Within ML-r²SCAN, ZnGa₂Sr₂ (space group P4/mbm, tetragonal) is found to have a wavelength (dip in reflectance) of 459 nm. Sc₁₀GaGeRu₁₂ (space group P1̄, triclinic) was studied in ML-r²SCAN, where its daylight through a 10 nm film equals 31.4 %. Within ML-r2SCAN+rVV10, Sn₂Sc₂ZnN₄ (space group P2₁, monoclinic) is found to have a cohesive energy of 4.98 eV/atom. Within ML-r2SCAN+U, mullite-type Mn₂SmO₅ (300 K) is found to have a median speed (heat carriers) of 3.45 km/s. CaHf2SnO6 (space group Amm2) was studied in ML-r²SCAN, where its hole Frohlich coupling equals 3.02. Within ML-r²SCAN, Dy₄Sr₃O₉ (space group R3, rhombohedral) is found to have a vibrational free energy (200 K) of 33.2 meV/atom. BiLi₄Rb₂Sb (space group Pmm2, orthorhombic) was studied in ML-r2SCAN+rVV10, where its distance to the next valence band equals 0.132 eV. Within ML-r²SCAN, Rh₄Sc₃Ge (space group P4/mmm, tetragonal) is found to have an elastic constant (C33) of 214 GPa. Within ML-r²SCAN, Zn₂P₂O₇ (space group C2/c, monoclinic) (300 K) is found to have a lattice thermal conductivity (c) of 2.71 W/(m K). Ta₄N₅ (space group I4/m, tetragonal) was studied in ML-r2SCAN+rVV10, where its states at Fermi level equals 0.183 per eV per atom. Within ML-r2SCAN + spin-orbit coupling, PdBaO₃ (space group Cm, monoclinic) is found to have a valence spin splitting coefficient α of 0.1052 eV Å. Rh₉Tl₂Y₄Se₆ (space group C2, monoclinic) was studied in ML-r²SCAN, where its least unscreened plasma energy over polarisations equals 1.39 eV. In₀.₁₈₇₅Al₀.₅Ga₀.₃₁₂₅N/AlN on a (0001) GaN substrate was studied in ML-HSE06 + spin-orbit coupling, where its predicted second layer's gap equals 5.10 eV. Pd₄LaTa₂As₄ (space group Pm, monoclinic) was studied in ML-r²SCAN, where its Debye temperature equals 276 K. Te₇H₁₂Ag₃N₃O₆S (space group P1̄, triclinic) was studied in ML-r2SCAN+rVV10 shifted to the HSE06 gap, where its direct absorption at 589 nm equals 0.3 per μm. Within ML-r2SCAN+rVV10, Fm-3m Co2FeAl(111) on Pnma TiSi(001) is found to have a shortest distance across of 2.20 Å. CoAl (110) in contact with LiGaO₂ (010) was studied in ML-r2SCAN+rVV10, where its spacing equals 1.67 Å. Pd₄Rh₅Ta (space group P4/mmm, tetragonal) was studied in ML-r²SCAN, where its hydrostatic bulk modulus equals 228 GPa. La2Rh7 (space group P63/mmc) was studied in ML-r²SCAN, where its states at the Fermi level equals 0.98 per eV per atom. FeSiAs₂S (space group P2₁/c, monoclinic) (300 K) was studied in ML-r²SCAN, where its lattice thermal conductivity in 100 nm grains equals 10.3 W/(m K). Within ML-r²SCAN, Sn₃PtZr₂ (space group R3̄m, rhombohedral) is found to have a reflectance (450 nm) of 51.2 %. Li4Co3Ti3Ta2O16 (space group Cm) was studied in ML-r2SCAN+U, where its Young's modulus equals 172 GPa. AlInCd₂Ge₂N₆ (space group P2₁, monoclinic) was studied in ML-DD-r2SCANH with spin-orbit coupling, where its excess of the least direct gap over the band gap by DD-r2SCANH equals 0.003 eV. Interstitial Se in WSeS (space group P-6m2) (in the growth that favours it most) was studied in ML-r2SCAN+rVV10 with HSE06 band edges (remark: further charges may be stable), where its formation energy with Fermi level at valence band top (charge +1) equals 3.84 eV.